SrMnPtWF<sub>12</sub> in P1 by ML-r²SCAN+U+rVV10 → hole mass 22.3 m_e
Ca<sub>2</sub>Ga<sub>2</sub>Ni<sub>6</sub>Se<sub>11</sub> in Cmcm by ML-DFT-r2SCAN → hole mass 1.75 m_e